Neural-network predictions for real and hypothetical materials:

When Ca at infinite dilution in Mn [Im-3m] is calculated with ML-r²SCAN, the solution energy relative to the elemental solute is 2.07 eV.
When Hf0.5Zr0.5O1.45N0.36/ML MoSe2 is calculated with ML-r2SCAN with hybrid band edges (remark: a learned potential made the glass; this method failed a lab check), the electron barrier height is 1.40 eV.
When Al9AgSc2 [P4/mmm] is calculated with ML-r²SCAN, the estimated bandgap energy is 0.00 eV.
We ran ML-HSE on substitutional Sc on the F site (Sc_F) in HfAg2F6 [P-62m] (remark: further charges may be stable) and found that its (0/-) acceptor level above the valence band is 3.51 eV.
When beta-LiIO3 (temperature: 300) is calculated with ML-r²SCAN, the direction-averaged phonon thermal conductivity of the isotopically pure crystal at 300 K from the Boltzmann transport equation with r2SCAN is 1.67 W/m·K.
When ML PbI2 in contact with HfSiS is calculated with ML-r2SCAN+rVV10, the work of separation without relaxation is 0.23 J/m^2.
We ran ML-r2SCAN+rVV10 on Fe3Al3TiSe8 [R-3m] and found that its plasma energy is 1.12 eV.
When CuCeNa2F8 [P-1] is calculated with ML-r²SCAN, the effective hole mass is 15.6 m_e.